Estimates, from a fitted model

Table 1. Selected properties of Li2MgTi0.07Hf0.93O4. ML-estimated low-frequency dielectric constant: 13.9

Table 1. Selected properties of Ta3Mg3LaO12. ML-estimated low-frequency dielectric constant: 26.5

Table 1. Selected properties of Sr0.06Ba1.94TbNbCe0.018O6.036. ML-estimated low-frequency dielectric constant: 42.5